Approximate values: calculated results with some random noise added.

For a BaMg$_2$As$_2$(0001) [P$\bar{3}$m1]/La$_3$TaO$_7$(110) [Cmcm] heterostructure, the band offset CBM(BaMg$_2$As$_2$) − CBM(La$_3$TaO$_7$) at the approximate r²SCAN+rVV10 with HSE06 band edges level of theory is about -1.15 eV.
In the approximate r²SCAN+rVV10 with HSE06 band edges description of a La$_2$O$_2$S(01$\bar{1}$1) [P$\bar{3}$m1]/Cu$_2$CdGeS$_4$(010) [Pmn2$_1$] heterostructure, the band offset CBM(La$_2$O$_2$S) − CBM(Cu$_2$CdGeS$_4$) is about 1.54 eV.
The approximate r²SCAN+rVV10 with HSE06 band edges number for the band offset CBM(YInO$_3$) − CBM(ScPtSb) of an YInO$_3$(10$\bar{1}$0) [P6$_3$cm]/ScPtSb(100) [F$\bar{4}$3m] heterostructure is about -0.34 eV.
For a ZnPdF$_6$(0001) [R$\bar{3}$]/AlF$_3$(0001) [R$\bar{3}$c] heterostructure, the approximate r²SCAN+rVV10 with HSE06 band edges band offset CBM(ZnPdF$_6$) − CBM(AlF$_3$) is -6.0 eV.
System: I4/mmm Bi2O2Se(101) on I4/mmm SnF4(001); functional: approximate r²SCAN+rVV10 with HSE06 band edges; band offset CBM(Bi$_2$O$_2$Se) − CBM(SnF$_4$): 1.07 eV.
Evaluating the band offset CBM(SrTiO$_3$) − CBM(BiAlO$_3$) for a SrTiO$_3$(110) [Pm$\bar{3}$m]/BiAlO$_3$(11$\bar{2}$0) [R3c] heterostructure with approximate r²SCAN+rVV10 with HSE06 band edges gives about -0.55 eV.
Method: approximate r²SCAN+rVV10 with HSE06 band edges; property: band offset CBM(Ag$_2$ZnSiS$_4$) − CBM(Bi$_2$O$_2$Te); structure: an Ag$_2$ZnSiS$_4$(010) [Pc]/Bi$_2$O$_2$Te(101) [I4/mmm] heterostructure; value: 1.52 eV.
The approximate r²SCAN+rVV10 with HSE06 band edges value of the band offset CBM(GeSe) − CBM(Li$_3$Sb) for a GeSe(100) [Pnma]/Li$_3$Sb(110) [Fm$\bar{3}$m] heterostructure is 0.04 eV.
With approximate r²SCAN+rVV10 with HSE06 band edges, the band offset CBM(BeO) − CBM(InNbO$_4$) for a BeO(0001)A [P6$_3$mc]/InNbO$_4$(010) [P2/c] heterostructure is about 2.34 eV.
Approximate r²SCAN+rVV10 with HSE06 band edges | F-43m BP(111)B on R-3m KLaO2(0001) | band offset CBM(BP) − CBM(KLaO$_2$) | -3.39 eV
The band offset CBM(Te$_2$SO$_7$) − CBM(Sn$_2$S$_3$) obtained with approximate r²SCAN+rVV10 with HSE06 band edges for a Te$_2$SO$_7$(110) [Pmn2$_1$]/Sn$_2$S$_3$(001) [Pnma] heterostructure is 1.3 eV.
The short answer is that the approximate r²SCAN+rVV10 with HSE06 band edges band offset CBM(BaTiO$_3$) − CBM(Si$_3$N$_4$) for a BaTiO$_3$(11$\bar{2}$0) [R3m]/Si$_3$N$_4$(10$\bar{1}$0) [P31c] heterostructure is -4.5 eV.
The entry for a SiO$_2$(100) [P4$_1$2$_1$2]/BAs(110) [F$\bar{4}$3m] heterostructure records the approximate r²SCAN+rVV10 with HSE06 band edges band offset CBM(SiO$_2$) − CBM(BAs) as about 1.15 eV.
